LiIn4Co4Si9 [Pm-3m], Li vacancy migration, path: the easiest by ML-r2SCAN on a learned potential's paths → migration energy 1.55 eV
Fe2TiAl [I4mm], diffusion of interstitial Fe, path: the easiest by ML-r2SCAN on a learned potential's paths → migration energy 0.31 eV
AgZnGaS3 [Cm], Ag migration by the vacancy mechanism, charge: 1, path: the easiest by ML-r2SCAN+rVV10 on a learned potential's paths → migration energy 0.67 eV
Bi2Te3 [R-3m], Te vacancy migration, ion charge: -2, path: the easiest by ML-HSE06 on a learned potential's paths → migration energy 1.14 eV
MgCd3O4 [P-43m], O migration by the interstitial mechanism, path: the easiest by ML-HSE06 on a learned potential's paths → migration energy 1.31 eV
Ca5SrO6 [C2/m], diffusion of interstitial Ca, ion charge: 2, path: the easiest by ML-r2SCAN on a learned potential's paths → migration energy 0.92 eV
BaAl2O4 [Pmmn], Ba migration by the interstitial mechanism, charge: 2, path: the easiest by ML-r2SCAN on a learned potential's paths → migration energy 1.77 eV
MnSb3O8 [Immm], O vacancy migration, path: the easiest by ML-r2SCAN on a learned potential's paths → migration energy 1.11 eV
Sr2YCoO5 [Pnma], Co migration by the interstitial mechanism, charge: 2, path: the easiest by ML-r2SCAN+U on a learned potential's paths → migration energy 0.86 eV
IrPtSn4 [Immm], Pt vacancy migration, path: the easiest by ML-r2SCAN on a learned potential's paths → migration energy 2.34 eV
AgCuSiTe3 [Cc], Te migration by the vacancy mechanism, charge: -2, path: the easiest by ML-HSE06 on a learned potential's paths → migration energy 0.88 eV
NaTlCdTe2 [C2/m], diffusion of interstitial Tl, ion charge: 2, path: the easiest by ML-r2SCAN+rVV10 on a learned potential's paths → migration energy 0.28 eV
AgBiSnS4 [Imma], S migration by the interstitial mechanism, path: the easiest by ML-HSE06 on a learned potential's paths → migration energy 0.49 eV
TeO3 [Pnma], O vacancy migration, ion charge: -2, path: the easiest by ML-r2SCAN on a learned potential's paths → migration energy 1.35 eV
SrMgZnGeN3 [P-1], diffusion of interstitial Sr, ion charge: 2, path: the easiest by ML-HSE06 on a learned potential's paths → migration energy 0.77 eV
Te [Fd-3m], Te vacancy migration, path: the easiest by ML-r2SCAN on a learned potential's paths → migration energy 0.23 eV
CoZn2TeO6 [C2/c], Co migration by the vacancy mechanism, charge: 2, path: the easiest by ML-HSE06 on a learned potential's paths → migration energy 1.30 eV
U3Fe2Si7 [Cmmm], diffusion of interstitial U, path: the easiest by ML-r2SCAN on a learned potential's paths → migration energy 1.27 eV
Zr2TiV [Fm-3m], vanadium vacancy migration, path: the easiest by ML-r2SCAN on a learned potential's paths → migration energy 0.82 eV
ZrGe2 [Fddd], diffusion of interstitial Ge, path: the easiest by ML-r2SCAN on a learned potential's paths → migration energy 0.07 eV
LaFe4Si2 [R-3m], Fe vacancy migration, path: the easiest by ML-r2SCAN on a learned potential's paths → migration energy 1.04 eV
Cu2MgTiS4 [Pmn21], Cu vacancy migration, ion charge: 1, path: the easiest by ML-r2SCAN on a learned potential's paths → migration energy 0.73 eV
Rb2Li2CeO4 [C2/m], Li migration by the vacancy mechanism, charge: 2, path: the easiest by ML-r2SCAN on a learned potential's paths → migration energy 0.86 eV
YAl [Cmcm], Al vacancy migration, path: the easiest by ML-r2SCAN on a learned potential's paths → migration energy 0.63 eV